Estimated by a model fitted to DFT

| compound | symmetry | case | theory | remark | result |
|---|---|---|---|---|---|
| zircon, ZrSiO4 | - | single Cr interstitial with Fe substituting for Zr as its nearest neighbour | estimated HSE06 | - | energy gain upon Fe_Zr(-1) + Cr_i(+1) → Fe_Zr–Cr_i(0) 1.79 eV |
| wurtzite AlN | - | As_N-Re_Al pair | ML-estimated HSE06 | - | neutral binding energy 0.84 eV |
| 2H-WSe2 | - | N on the Se sublattice paired with an interstitial F atom at nearest-neighbour distance | estimated HSE06 | shallow levels aren't counted | transition level above valence band (-1/-2) 0.73 eV |
| boron nitride | F4̄3m, cubic | Al-on-B substitution adjacent to the vanadium interstitial | surrogate HSE06 | - | binding energy (positive if they attract) (between neutral defects) 0.69 eV |
| monoclinic HfO2 | - | Sn_Hf-H_i complex | ML-HSE06 | - | fixed-charge binding energy (q = +1) 0.1 eV |
| InGaZnO4 | P2/m | Si substituting for In with Y at a site normally held by In as its nearest neighbour, an ordered alloy | surrogate HSE06 | - | charge-conserving binding energy for Si_In(+1) + Y_In(0) → Si_In–Y_In(+1) 0.2 eV |
| silicon | - | Si-site Ba with an adjacent Si vacancy carrying total charge +2 | estimated HSE06 | - | migration enthalpy 2.66 eV |
| AlAs | - | Ar in interstitial configuration carrying total charge 0, zinc-blende | estimated r2SCAN | - | activation energy for migration 1.13 eV |
| α-Al2O3 | R-3c | S_O substitution beside Mg on the Al site | ML-estimated HSE06 | - | binding energy for Mg_Al(-1) + S_O(+1) → Mg_Al–S_O(0) 0.78 eV |
| rock-salt MgO | - | S_O substitution paired with Sc at a Mg site | ML-HSE06 | - | binding energy (positive if they attract) (Fermi level at the conduction band's bottom) 0.43 eV |
| rutile TiO2 | - | Fe atom at an interstitial site, q = +3 | ML-estimated r2SCAN | - | migration barrier 1.37 eV |
| hafnon, HfSiO4 | - | extra, interstitial Cu atom beside W substituting for Hf | surrogate HSE06 | - | equilibrium binding energy at mid-gap 0.75 eV |
| tetragonal ZrO2 | - | Sb on interstitial sites, q = +5 | ML-predicted HSE06 | - | migration energy 2.77 eV |
| bixbyite In2O3 | - | interstitial O and the F interstitial on neighbouring sites | ML-predicted HSE06 | - | complex binding energy for total charge -1 0.24 eV |
| zinc-blende ZnS | F-43m | boron replacing a zinc atom next to a cobalt atom at an interstitial site | estimated HSE06 | shallow levels aren't counted | energy of the +2/0 transition below the conduction band bottom 0.97 eV |
| diamond-cubic Ge | - | 1NN complex of substitutional Te on the Ge site with a single Co interstitial | surrogate HSE06 | - | binding energy (positive if they attract) (Fermi level at the conduction band's bottom) -0.12 eV |